KWPO6 (Ima2) / ML-r2SCAN+rVV10 / B0: 91 GPa
Ni3Ge on a GaP(110) substrate / ML-r2SCAN with HSE06 band edges (remark: this method failed a lab check) / Schottky barrier height for electrons: 1.20 eV
film of CrB-type TaB(001) on zircon-type HfSiO4(101) / ML-r2SCAN+rVV10 with HSE06 band edges (remark: this method failed a lab check) / Schottky barrier height for electrons: 2.85 eV
RhIn on Ge(111) / ML-r2SCAN / interfacial energy γ: 0.48 J/m^2
a-SiO2–HfRh interface / ML-r2SCAN (remark: a learned potential made the glass; this method failed a lab check) / metal gate effective work function: 3.93 eV
Co3SiV2 (P-3m1) / ML-r2SCAN, from the Fermi surface / mean plasma energy ħω_p: 2.22 eV
Cl7Cu2K2 (P-1) / ML-r2SCAN+rVV10 / hole effective mass mh*: 4.7 m0
Ca4P4Sn (P42/nmc), Sn_i / ML-r2SCAN with HSE06 band edges (remark: further charges may be stable) / ε(+/0) − Ev: 0.92 eV
Ba2CaO3 (P-3m1) / ML-r2SCAN / low-frequency dielectric constant: 36.4
Cs2F6KSc (110) surface (Fm-3m) / ML-r2SCAN / E_vac − E_VBM: 7.74 eV
CuTmSnS4 (I-4), (100) surface / ML-r2SCAN (remark: 4f levels left out) / E_vac − E_VBM: 5.90 eV
Ti2Cu3 on a c-BN(001) substrate / ML-r2SCAN / interfacial energy γ: 2.63 J/m^2
V(110) on B-ended Ta2B(001) (CuAl2 structure) / ML-r2SCAN+rVV10 (remark: this method failed a lab check) / W_sep: 5.65 J/m^2
cubic KTaO3(100)/cubic CsPbCl3(100) interface / ML-r2SCAN+rVV10 with HSE06 band edges / VBO (KTaO3 − CsPbCl3): -2.27 eV
ordered RbMg0.5Zn0.5Sb (P-3) / ML-HSE06 with spin-orbit coupling where it matters, over all directions / effective mass of electrons: 0.260 m0
AuCSm3 (011) surface (Pnma) / ML-r2SCAN / work function: 2.80 eV